Surrogate-model predictions

compound, symmetry, system, method, migration barrier [eV]
ZnTe, F4̄3m, "Si hopping between interstitial positions, zinc-blende, q=-2", estimated DFT (r2SCAN), 0.74